Calculated results with some random noise added

Within approximate HSE06, a complex of silicon at a hafnium site and titanium replacing a hafnium atom in polar orthorhombic HfO2 (space group Pca21) (remark: Si_Hf–Ti_Hf(-4) may not be converged) is found to have a thermodynamic -3/-4 level above the valence band of 5.41 eV.

Within approximate HSE06, fluorine substituting for oxygen paired with a hydrogen interstitial in theta-Al2O3 (space group C2/m) is found to have a ε(+2/0) above the valence band maximum of 3.59 eV.

Within approximate HSE06, a single Y atom replacing Hf and a single Si atom replacing Hf side by side in hafnon, HfSiO4 is found to have an energy of the -1/-2 transition above the valence band top of 5.16 eV.

Within approximate HSE06, the In_Zn-V_Se pair in cubic ZnSe is found to have a ε(+3/+1) referenced to the valence band edge of 0.47 eV.

Within approximate HSE06, interstitial F with Sn substituting for Ga as its nearest neighbour in crystalline InGaZnO4, with Ga and Zn ordered in rows is found to have a +1/0 charge-state transition energy above the VBM of 0.6 eV.

A complex of a vacancy on the Ga sublattice and a vacancy on the As sublattice at nearest-neighbour separation in zinc-blende GaAs was studied in approximate HSE06, where its (+1/0) level measured from the valence band maximum equals -0.02 eV.

Within approximate HSE06, the nearest-neighbour configuration of a single Al atom replacing La and Al substituting for La in hexagonal La2O3 is found to have a transition level above valence band (+1/0) of -0.01 eV.

C in place of one N atom beside C in place of one Ga atom in wurtzite GaN was studied in approximate HSE06, where its position of the +1/0 level above the VBM equals 0.73 eV.

The Y_Zr substitutional defect and substitutional Ti on the Zr site side by side in monoclinic ZrO2 was studied in approximate HSE06, where its ε(-1/-2) above the valence band maximum equals 4.15 eV.

The Zr_Ga-V_O pair in β-Ga2O3 (space group C2/m) was studied in approximate HSE06 (remark: at or just beyond a band edge in HSE06), where its location of ε(0/-1) above the valence band edge equals 4.89 eV.

C on the S sublattice adjacent to Nb at a site normally held by Mo in 2H-MoS2 was studied in approximate HSE06, where its -1/-2 thermodynamic level (from VBM) equals 1.58 eV.

Within approximate HSE06, the N vacancy next to a Si vacancy in β-Si3N4 is found to have a ε(0/-1) above the valence band maximum of 1.44 eV.

Within approximate HSE06, the Zr_Al-H_i pair in wurtzite AlN (space group P63mc) is found to have a (0/-1) level measured from the valence band maximum of 4.89 eV.

Within approximate HSE06, the nearest-neighbour pair of Mg at a site normally held by Si and substitutional C on the Si site in 4H-SiC (space group P63mc) is found to have a ε(-1/-2) − E_V of 1.47 eV.

Within approximate HSE06, As on the Si sublattice immediately neighbouring an extra C atom between lattice sites in silicon is found to have a thermodynamic +1/0 level above the valence band of 0.81 eV.

Within approximate HSE06, N on O's site next to Si on Y's site in bixbyite Y2O3 (remark: N_O–Si_Y(+5) has rearranged away from the named sites; N_O–Si_Y(+5) may not be converged) is found to have a thermodynamic +5/+4 level above the valence band of 0.75 eV.

Within approximate HSE06, carbon in place of one silicon atom next to a Zr_Si substitution in alpha-quartz SiO2 (space group P3221) (remark: C_Si–Zr_Si(-2) has rearranged away from the named sites; the host may rearrange around C_Si–Zr_Si(-2)) is found to have a -1/-2 ionization level above the VBM of 7.05 eV.

Within approximate HSE06, the B_Ge-V_Ge complex in SiGe, ordered as zinc blende (the real alloy is random) (remark: B_Ge–v_Ge(-2) can rearrange into a lower defect; B_Ge–v_Ge(-3) can rearrange into a lower defect; at or just beyond a band edge in HSE06) is found to have a transition level above valence band (-2/-3) of 1.28 eV.

Ge occupying one In site directly beside C occupying one O site in bixbyite In2O3 (space group Ia-3) was studied in approximate HSE06 (remark: the host may rearrange around C_O–Ge_In(+7); C_O–Ge_In(+7) may not be converged; the host may rearrange around C_O–Ge_In(+5); C_O–Ge_In(+5) may not be converged), where its (+7/+5) level measured from the valence band maximum equals 0.59 eV.

The Sr-on-La substitution as a nearest neighbour of N on the O sublattice in rhombohedral perovskite LaAlO3 was studied in approximate HSE06 (remark: the host may rearrange around N_O–Sr_La(+1)), where its E(+1/-1) − E_VBM equals 1.39 eV.

Within approximate HSE06, C on B's site next to C on B's site in bulk hexagonal BN is found to have a ε(0/-1) referenced to the valence band edge of 5.33 eV.

A complex of O in place of one P atom and a missing P atom in cubic GaP was studied in approximate HSE06 (remark: O_P–v_P(-1) can rearrange into a lower defect; the host may rearrange around O_P–v_P(-1); O_P–v_P(-2) can rearrange into a lower defect; O_P–v_P can rearrange into a lower defect), where its E(-1/-2) − E_VBM equals 1.85 eV.

La on Sr's site next to a vacancy of Ti in tetragonal SrTiO3 was studied in approximate HSE06 (remark: sensitive to the host's soft mode; the perfect host can distort, which the reference lacks; the host may rearrange around La_Sr–v_Ti(+1); La_Sr–v_Ti can rearrange into a lower defect), where its +1/-3 charge-state transition energy above the VBM equals 0.88 eV.

Within approximate HSE06, substitutional Mg on the Hf site in the first coordination shell of Ta substituting for Hf in HfZrO4 (space group Pc) (an ordered alloy) (remark: the host may rearrange around Mg_Hf–Ta_Hf(+2); the host may rearrange around Mg_Hf–Ta_Hf(+1)) is found to have a +2/+1 ionization level above the VBM of 1.25 eV.

Within approximate HSE06, the V_F-H_i complex in fluorite CaF2 (remark: the atom fills the vacancy) is found to have a position of the +2/0 level above the VBM of 4.69 eV.

Within approximate HSE06, one Te atom in place of a host As atom directly beside the O_As substitutional defect in zinc-blende AlAs (remark: the host may rearrange around O_As–Te_As(0)) is found to have a position of the +2/0 level above the VBM of 0.2 eV.

Within approximate HSE06, one Zn atom in place of a host In atom adjacent to Zn at a site normally held by In in ZB InP (remark: the host may rearrange around Zn_In–Zn_In(0)) is found to have a 0/-2 ionization level above the VBM of -0.04 eV.